ML-r²SCAN predicts that trigonal Ga₂Pd₂SrZn (P3̄m1) has a negative ratio of transverse to axial strain of 0.344.